According to ML-HSE06, NaTc3(HPSe4)2(PSe4) (P21/c) has an estimated band gap of 1.7 eV.

At the ML-r2SCAN+rVV10, averaged at 300 K level, Cs3Te2SeO6F3 (Pnma, no. 62) shows a mean hole mass of 5 mₑ.

At the ML-HSE06 level, SrC2O4·2H2O (Fddd) shows an electronic permittivity of 2.4.

According to ML-r2SCAN, Nb2Ge3Rh (P2_1/m, no. 11) has a shear modulus of 81 GPa.

According to ML-r2SCAN, the (101) surface of MgSnSiO5 (Pnnm) has an ionization energy of 7.0 eV.

At the ML-r2SCAN+rVV10 with HSE06 band edges level, tetragonal MoSi2(110) on top of tetragonal LaOBr(001) (remark: this method failed a lab check) shows an electron barrier of 1.1 eV.

At the ML-r2SCAN+rVV10 level, Ca2Au2BiSn (Pm, no. 6) shows an estimated band gap of 0.0 eV.

At the ML-r2SCAN+rVV10 level, amorphous Hf–Al–O–N (30 at.% Hf, 8 at.% Al, 42.2 at.% O and 19.8 at.% N) (remark: a learned potential made the glass) shows a formation energy of -3.0 eV/atom.